Neural-network predictions (not calculations):

Compound; Symmetry; Functional; Universal anisotropy index (5G_V/G_R + K_V/K_R − 6)
Ni₄P₃S₅; R3; ML-r2SCAN+rVV10; 0.09
C₂₄H₂₀Mn₂N₂O₄; P2₁; ML-r2SCAN+rVV10; 1.7
AgSbSe; C2/c; ML-r2SCAN+rVV10; 3
Co₄Ga₄Ho₃; Immm; ML-r2SCAN meta-GGA; 0.8